Estimated by a model fitted to DFT

estimated DFT-HSE06 run on diamond cubic silicon in Fd-3m, Ag at a substitutional site neighboring an interstitial N atom finished: binding energy (positive if they attract) (Fermi level at the conduction band's bottom) = 1.16 eV
surrogate DFT-HSE06 run on wurtzite aluminum nitride, As substitutional on Al neighboring a Be substitutional on Al finished: binding energy (positive if they attract) (Fermi level at the conduction band's bottom) = -0.65 eV
estimated DFT-HSE06 run on CuAu-I ordered In0.5Ga0.5As in P-4m2, Be substitutional on Ga neighboring an interstitial F atom, an ordered alloy finished: binding energy (positive if they attract) (Be_Ga(-1) + F_i(+1) → Be_Ga–F_i(0)) = 0.71 eV
surrogate DFT-HSE06 run on α-gallium(III) nitride, S substitutional on N neighboring a Te substitutional on N finished: binding energy (positive if they attract) (S_N(+1) + Te_N(+1) → S_N–Te_N(+2)) = -0.39 eV
ML-estimated DFT-HSE06 run on monoclinic ZrO2 in P21/c, interstitial Cr next to interstitial vanadium (V, which isn't a vacancy) finished: binding energy (positive if they attract) (between neutral defects) = 0.76 eV
ML-estimated DFT-HSE06 run on rutile titania in P4_2/mnm, Ca substitutional on Ti neighboring an interstitial F atom finished: binding energy (positive if they attract) (between neutral defects) = 0.99 eV
estimated DFT-HSE06 run on bixbyite In2O3 in Ia-3, C on In's site next to interstitial O finished: binding energy (positive if they attract) (C_In(+1) + O_i(-2) → C_In–O_i(-1)) = 2.11 eV
ML-estimated DFT-HSE06 run on A-lanthana, C substitutional on La neighboring a Ga substitutional on La finished: binding energy (positive if they attract) (C_La(-5) + Ga_La(0) → C_La–Ga_La(-5)) = 0.66 eV